Rough figures, taken from calculations and perturbed at random

Task: estimate the approximate HSE result for the Sr_La-V_O associate in A-La2O3.
Answer: E_bind (Sr_La[−1] + V_O[−2] → (Sr_La-V_O)[−3], energy cost of separating the pair) -0.06 eV

Task: estimate the approximate HSE result for the Hf_Zr-F_i associate in monoclinic ZrO2 (remark: Hf_Zr–F_i can rearrange into a lower defect; F_i can rearrange into a lower defect).
Answer: E_bind (Hf_Zr[0] + F_i[−1] → (Hf_Zr-F_i)[−1], energy cost of separating the pair) 0.06 eV

Task: estimate the approximate HSE result for Te on As's site next to a vacancy of Ga in CuAu-I ordered InGaAs2 [P-4m2] (an ordered alloy) (remark: v_Ga can rearrange into a lower defect).
Answer: E_bind (neutral pair from neutral constituents, energy cost of separating the pair) 1.12 eV

Task: estimate the approximate HSE result for the N_O-F_i associate in indium gallium zinc oxide InGaZnO4 [#10] (ordered alloy) (remark: N_O–F_i can rearrange into a lower defect; F_i can rearrange into a lower defect).
Answer: E_bind (N_O[0] + F_i[−1] → (N_O-F_i)[−1], energy cost of separating the pair) -0.06 eV

Q: What does approximate HSE give for W on Hf's site next to interstitial O in monoclinic HfO2 [P21/c]?
A: The E_bind (neutral pair from neutral constituents, energy cost of separating the pair) is 2.3 eV.

Task: estimate the approximate HSE result for In on Ga's site next to a vacancy of N in wurtzite GaN [P63mc].
Answer: E_bind (neutral pair from neutral constituents, energy cost of separating the pair) 0.27 eV

Task: estimate the approximate HSE result for the F_O-V_Al associate in rhombohedral LaAlO3 (remark: the host may rearrange around F_O–v_Al(+1)).
Answer: E_bind (F_O[+1] + V_Al[0] → (F_O-V_Al)[+1], energy cost of separating the pair) 1.1 eV

Q: What does approximate HSE give for the Ca_Ga-Ga_i associate in β-Ga2O3 [#12]?
A: The E_bind (Ca_Ga[−1] + Ga_i[+1] → (Ca_Ga-Ga_i)[0], energy cost of separating the pair) is 0.73 eV.

Task: estimate the approximate HSE result for the N_O-V_In associate in bixbyite In2O3 [#206].
Answer: E_bind (N_O[+2] + V_In[0] → (N_O-V_In)[+2], energy cost of separating the pair) 5.23 eV

Q: What does approximate HSE give for the Ag_Cd-H_i associate in cadmium telluride CdTe?
A: The E_bind (Ag_Cd[−1] + H_i[+1] → (Ag_Cd-H_i)[0], energy cost of separating the pair) is 0.95 eV.

Q: What does approximate HSE give for the Cl_S-O_S associate in 2H-MoS2 [#194]?
A: The E_bind (neutral pair from neutral constituents, energy cost of separating the pair) is 0.04 eV.

Task: estimate the approximate HSE result for the B_Si-C_O associate in α-quartz SiO2 (remark: B_Si–C_O(-3) has rearranged away from the named sites; B_Si–C_O(-3) may not be converged).
Answer: E_bind (Fermi energy at the conduction band edge, energy cost of separating the pair) -1.69 eV

Q: What does approximate HSE give for the Al_Mg-Ga_Mg associate in magnesium oxide MgO?
A: The E_bind (Fermi energy at mid-gap, energy cost of separating the pair) is -0.33 eV.

Task: estimate the approximate HSE result for the Se_As-Sn_Ga associate in gallium arsenide GaAs.
Answer: E_bind (Fermi energy at the conduction band edge, energy cost of separating the pair) 0.27 eV

Q: What does approximate HSE give for the F_O-La_Hf associate in hafnon (HfSiO4)?
A: The E_bind (Fermi energy at the valence band edge, energy cost of separating the pair) is 0.49 eV.

Task: estimate the approximate HSE result for C on As's site next to interstitial H in zinc-blende AlAs [F-43m].
Answer: E_bind (C_As[−1] + H_i[−1] → (C_As-H_i)[−2], energy cost of separating the pair) -0.1 eV

Q: What does approximate HSE give for the Si_Al-Ti_Al associate in α-Al2O3 [#167] (remark: some electrons of Si_Al(-3) may be the host's own)?
A: The E_bind (Fermi energy at the conduction band edge, energy cost of separating the pair) is -0.83 eV.

Q: What does approximate HSE give for Au on Si's site next to In on Si's site in diamond cubic Si [Fd-3m]?
A: The E_bind (Au_Si[−1] + In_Si[−1] → (Au_Si-In_Si)[−2], energy cost of separating the pair) is 0.46 eV.

Task: estimate the approximate HSE result for the Cl_Se-V_Se associate in 2H-WSe2.
Answer: E_bind (Cl_Se[+1] + V_Se[0] → (Cl_Se-V_Se)[+1], energy cost of separating the pair) 0.75 eV

Task: estimate the approximate HSE result for the Si_In-H_i associate in indium phosphide InP.
Answer: E_bind (neutral pair from neutral constituents, energy cost of separating the pair) 1.12 eV

Task: estimate the approximate HSE result for the As_Si-Ga_Si associate in zinc-blende SiGe (ordered alloy) (remark: As_Si–Ga_Si(0) can rearrange into a lower defect).
Answer: E_bind (Fermi energy at the valence band edge, energy cost of separating the pair) 0.39 eV

Task: estimate the approximate HSE result for the Ca_Al-V_Al associate in aluminum nitride AlN (remark: the host may rearrange around Ca_Al–v_Al(0); Ca_Al–v_Al can rearrange into a lower defect; v_Al can rearrange into a lower defect).
Answer: E_bind (neutral pair from neutral constituents, energy cost of separating the pair) 1.41 eV

Task: estimate the approximate HSE result for F on O's site next to P on Si's site in Si2N2O [Cmc21].
Answer: E_bind (F_O[−1] + P_Si[+1] → (F_O-P_Si)[0], energy cost of separating the pair) 2.13 eV

Task: estimate the approximate HSE result for the Ge_C-S_C associate in cubic diamond (C).
Answer: E_bind (Ge_C[0] + S_C[+2] → (Ge_C-S_C)[+2], energy cost of separating the pair) -0.55 eV